Approximate values: calculated results with some random noise added.

This section concerns SiO2(001) [I-42d]/tetragonal ZnGeAs2(100), whose CBO (SiO2 relative to ZnGeAs2) in approximate r2SCAN+rVV10 with HSE06 band edges is 2.5 eV.
In this work, the 3D migration energy Em (upper bound) for diffusion of interstitial silicon in orthorhombic yttrium(III) fluoride (Pnma, No. 62, net charge +4) (remark: 1 of the search's elastic bands or relaxations gave no result, which could hide a lower path) at the approximate r2SCAN level is 3.1 eV.
Entry for carbon-vacancy-assisted migration of carbon-site oxygen in 4H-carborundum (P63mc, No. 186, doubly positive): approximate r2SCAN energy of the highest saddle point for an impurity jump = about 2.53 eV.
If you need the Eb (positive means attraction) for neutral pair from neutral constituents for B on C's site next to Si on C's site in 4H-SiC (P63mc), approximate HSE06 gives about 1.09 eV.
Evaluating the work of separation with slabs frozen at the interface geometry for crystalline Mo3WN4 on amorphous Al2O3 with 7 O/nm² between them (remark: a learned potential made the glass) with approximate r2SCAN gives 2.11 J/m².
For a system consisting of cubic AlP(110) with an orthorhombic Ag3Sn(100) overlayer (remark: this method failed a lab check: a barrier's change between two metals on one substrate), the approximate r2SCAN+rVV10 with HSE06 band edges hole Schottky barrier is 1.74 eV.
For the CBO (Dy2O3 relative to RbHoO2) for cubic Dy2O3(110)/rhombohedral RbHoO2(10-14) (remark: 4f levels left out), the approximate r2SCAN+rVV10 with HSE06 band edges value is 0.2 eV.
Modelling sulfur-vacancy-assisted migration of sulfur-site chlorine in bulk 2H-moly disulfide (P63/mmc, No. 194, singly positive) (remark: In r2SCAN, at the highest saddle, a mostly empty level lies below the host's valence edge, so the defect may not quite hold this charge there) with approximate r2SCAN, one finds that the 3D migration energy Em (upper bound) is 5.3 eV.
In this work, the Eb (positive means attraction) for (Bi_Ge-Ga_Ge)× formed from Bi_Ge• + Ga_Ge′ for the (Ga_Ge–Bi_Ge) defect complex in diamond-cubic germanium at the approximate HSE06 level is about 0.4 eV.
Modelling Sn substituting for Al or Ga at the AlAs/GaAs(001) interface (0.78×10¹⁴/cm²) with approximate r2SCAN, one finds that the interfacial segregation energy relative to bulk GaAs is 0.05 eV.
Next is Se in place of Ge or Si at the interface of Ge on Si(111) (1.95×10¹⁴ per cm²), where approximate r2SCAN puts the energy change on moving the impurity from bulk silicon to the interface at about 0.0 eV.
Estimated CBO (Rb2PtS2 relative to Ca2Ge) for Immm Rb2PtS2(001) on Pnma Ca2Ge(001) (approximate r2SCAN+rVV10 with HSE06 band edges): 0.30 eV.
